Compound  Functional  Remark  Static k value
melt-quenched amorphous Sn0.65Ga0.18Al0.17O1.825  ML-r²SCAN  a learned potential made the glass  13.4
melt-quenched amorphous Ti0.66Zr0.25Al0.09O1.955  ML-r²SCAN  a learned potential made the glass  26.4
melt-quenched amorphous Sn0.84P0.16O2.08  ML-r²SCAN  a learned potential made the glass  12.9
melt-quenched amorphous As6Ge43Se23Te28  ML-r²SCAN  a learned potential made the glass  22.7